Pd2ScO4 in I41/a by ML-r2SCAN → solar absorptivity of the opaque material 68 %
Fm-3m TiN(100) deposited on R-3m CaGa2As2(11-20), coincidence cell 3 by ML-r2SCAN+rVV10 with HSE06 band edges (remark: this method failed a lab check) → p-type Schottky barrier height -0.4 eV
Ce2Cu3Si5 in No. 72 by ML-r2SCAN → absorption cross section per unit volume of a small sphere in water from 700 to 1350 nm 4.7 μm²/μm³
NaTe7H6PtSN in No. 33 by ML-r2SCAN+rVV10 shifted to the HSE06 gap → refractive index at 589 nm for light polarized along c 3.6
GaN/In0.0625Al0.6875Ga0.25N on Al0.8125Ga0.1875N(0001) by ML-HSE06+SOC → predicted bandgap of In0.0625Al0.6875Ga0.25N 4.3 eV
Cu3Be2O5 in No. 47 by ML-r2SCAN+U → energy offset ΔE to the next same-spin valence band 0.03 eV
Zn(0001) on top of SrO-terminated SrTiO3(001) (cubic perovskite structure) by ML-r2SCAN+rVV10 (remark: this method failed a lab check) → wetting angle 75 °
SrNH (strontium imide) in No. 52 by ML-HSE06 → predicted lowest direct bandgap 3.1 eV
Rb3ZnMg4 in No. 59 by ML-r2SCAN → ρλ product along the least favorable axis 87 ×10⁻¹⁶ Ω m²
GeS (germanium(II) sulfide) in No. 19, (010)-oriented surface by ML-r2SCAN+rVV10 → scalar surface stress ½ Tr f (positive if tensile) 0.1 N/m
SnGe2Si in No. 122 by ML-r2SCAN → magnitude of the hydrostatic piezoelectric strain constant 0.0 pC/N
C22H24AuN4O4 in P-1 by ML-r2SCAN+rVV10 shifted to the HSE06 gap → direct-transition absorption coefficient α(589 nm) 0 per μm
Ti5WAl4 in No. 123 by ML-r2SCAN → imaginary dielectric function ε2 (interband only) at 1 eV 36
amorphous In2O3-ZnO-SnO2-Ga2O3 (21.9 mol% ZnO, 21.9 mol% SnO2 and 7.8 mol% Ga2O3, balance In2O3) by ML-r2SCAN with HSE06's shift (remark: a learned potential made the glass; this method failed a lab check) → refractive index at a wavelength of 633 nm 2.11
OsI2 in No. 12 by ML-r2SCAN+rVV10 shifted to the HSE06 gap → predicted blueshift of the absorption onset from the bandgap 0.19 eV
BaSiP2 in No. 122 by ML-HSE06 → volumetric mass density 3.9 g cm⁻³